Estimates, from a fitted model

# ML-estimated band gap [eV]; ML-estimated ΔH_f [eV per atom]; ML-estimated highest phonon frequency [cm⁻¹]; ML-estimated static dielectric constant
Ge0.34Pb0.66S is 1.3 -0.46 303 48.4
orthorhombic NaSrPO4 (P2_12_12_1, orthorhombic) is 7.3 -3.00 1100 10.0
Mg6Te5O16 is 4.4 -2.03 772 9.2
Na2ZnGe3O8 is 4.6 -2.00 893 7.3
Hf2Pr2Se7 is 0.9 -1.82 235 26.5
MnI1.96Br0.04 is 4.1 -0.81 180 7.1
CaSiSb2 is 0.9 -0.48 374 19.5
Sr3Sb0.8As0.2N is 1.1 -1.08 306 25.9
Cs6K5GeAs5 is 0.75 -0.55 252 13.1
LuYO3 is 5.9 -3.92 632 16.9
KTi2SbSe6 is 0.9 -0.99 317 33.2
Ca4ZrO4 is 2.1 -2.91 483 13.9
SbNO is 2.6 -0.48 936 13.1
Rb2Na0.95Li0.05SbCl6 is 3.1 -1.70 288 9.2
Sb0.21P0.79 is 0.50 -0.04 441 17.9
cubic Hg3Nb2S8 (P2_13, cubic) is 2.1 -0.61 458 20.6
Na3Co2AsSe11 is 1.3 -0.49 311 10.9
Pb0.3Sr0.7S is 2.2 -1.83 243 31.9
Ag7P0.97As0.03S6 is 1.6 -0.20 487 13.2
P2WO6 is 2.8 -2.16 1185 7.0
Na2SnZnS4 is 2.6 -0.99 381 8.3
Ba3CaGe2O8 is 5.2 -2.86 800 14.6
I0.95Ge0.05 is 1.1 -0.07 225 7.0
PrYO3 (Pnma) is 5.4 -3.84 603 23.6